Learned estimates of DFT results for real and hypothetical materials (not first-principles results):

Calculations on orthorhombic Np(PO4)F2 [Pmmn] with ML-r2SCAN+rVV10 yield a predicted min. direct gap of 1.16 eV. Calculations on orthorhombic RbNiUSe3 [Cmcm] with ML-r2SCAN+rVV10 yield a √⟨v_F²⟩ of 2.18 ×10⁵ m/s.